| compound | symmetry | case | theory | remark | result |
|---|---|---|---|---|---|
| FeScO3 | P63/mmc | Zr substituting for Sc | ML-r2SCAN with HSE06 band edges | further charges may be stable | charge-state transition level (0/+) referenced to the VBM 3.0 eV |
| amorphous Ge33Te48Se19 | - | - | ML-r2SCAN+rVV10 | a learned potential made the glass | Young modulus 21 GPa |
| RbTl3F6 | P21/c | - | ML-r2SCAN | - | effective mass of holes 3 m0 |
| Th2Ir6B | Fm-3m | (111) surface plane | ML-r2SCAN | - | meta-GGA (r2SCAN) adsorption energy for *F -1.6 eV |
| BiGaTeO6 | P312 | Pb substituting for Bi | ML-DD-RSH-CAM | further charges may be stable | charge-state transition level (0/+) referenced to the VBM 1.1 eV |
| Pd2B on Si(110), with segregated Hf | - | - | ML-r2SCAN with HSE06 band edges | this method failed a lab check | electron barrier height 0.5 eV |
| Zr-terminated CaZrO3(010) with an Au(111) overlayer | - | - | ML-r2SCAN+rVV10 with HSE06 band edges | - | electron barrier height 3.0 eV |
| Ni4Pd2Pt9Rh9 | P2/m | - | ML-r2SCAN | - | estimated bandgap energy 0.0 eV |
| a-Zn0.02Te0.38Se0.6 | - | - | ML-r2SCAN+rVV10 | a learned potential made the glass | energy of formation ΔEf 0.1 eV/atom |
| Tl2Ti2O7 | P21/m | - | ML-r2SCAN | - | effective mass of holes 3.1 m0 |
| ZnGa4P4S | R3m | at 300 K | ML-r2SCAN | - | lattice contribution to thermal conductivity in the isotopically pure limit 34 W/m·K |
| RhZn2Ge2 | C2/m | (100) surface plane | ML-r2SCAN | - | H2O adsorption energy using the regularized-restored SCAN (r²SCAN) functional -0.4 eV |
| CsCo(SCN)3 | P21/c | neutral N vacancy, N-rich | ML-r2SCAN | - | E_f 2.1 eV |
| AlP1−xSbx (x = 0.3125)/AlxGa1−xAs (x = 0.3125) (substrate: GaAs(110)) | - | - | ML-HSE06 with spin–orbit coupling | this method failed a lab check | valence band lineup (AlP0.6875Sb0.3125 measured from Al0.3125Ga0.6875As) 0.0 eV |
| Hf5Al3C | P63/mcm | - | ML-PBEsol | - | shear modulus G 80 GPa |
| Mg(NO3)2 | Pca21 | (100) surface plane, from the bulk band edges | ML-r2SCAN | - | E_vac − E_VBM 8.6 eV |
| Ba8Zn3In3Fe3Os4 | Cmm2 | - | ML-r2SCAN | - | estimated bandgap energy 0.0 eV |
| Ba0.9Sc0.1O1.05 on top of GaN | - | - | ML-r2SCAN with hybrid band edges | a learned potential made the glass; this method failed a lab check | electron tunneling barrier 0.9 eV |
| Ca4Y3F17 | P1 | - | ML-r2SCAN | - | electron effective mass m* 1.5 m0 |
| C4H8Br2N4 | P21/c | at 300 K | ML-r2SCAN | - | lattice contribution to thermal conductivity in the isotopically pure limit 1.3 W/m·K |
| SiAl3GeN5 | R3 | - | ML-r2SCAN | without LO-TO splitting | highest Γ-point phonon frequency 905 1/cm |
| Ba3Mn4SbC2O15 | R3m | - | ML-r2SCAN+U | - | shear modulus G 39 GPa |
| Co(111) (Fm-3m)/SrO(100) (Fm-3m) stack, lattice match 2 | - | - | ML-r2SCAN+rVV10 | this method failed a lab check | separation work 1.0 J/m2 |
| GeO2 | I4/m | (100) surface plane, from the bulk band edges | ML-r2SCAN | - | E_vac − E_VBM 9.0 eV |
| In0.9375Ga0.0625As0.375P0.625/ZnS1−xSex (x = 0.75) (substrate: GaAs(110)) | - | - | ML-HSE06 with spin–orbit coupling | this method failed a lab check | valence band lineup (In0.9375Ga0.0625As0.375P0.625 measured from ZnS0.25Se0.75) 1.1 eV |
| Sr3Ga6PbS13 | P21 | - | ML-r2SCAN+rVV10 | - | estimated bandgap energy 3.0 eV |
| AuInTe2 | Ibam | - | ML-r2SCAN+rVV10 | - | formation energy from the elements -0.2 eV/atom |
| PtIn2Se4 | I4/m | - | ML-HSE06 | - | high-frequency dielectric constant 7.7 |
| Pb2TiO4 | P42/mbc | (111) surface plane | ML-r2SCAN | - | surface formation energy 0.5 J/m2 |
| Sc2W2Si2C | P4/mbm | (110) surface | ML-r2SCAN | - | work function 3.9 eV |
| a-Ta0.35In0.34Ga0.31O1.85 | - | - | ML-r2SCAN+rVV10 | a learned potential made the glass | density ρ 6.9 g/cm³ |
| a-Ga0.08Ge0.47Te0.45 | - | - | ML-r2SCAN+rVV10 | a learned potential made the glass | density ρ 5.4 g/cm³ |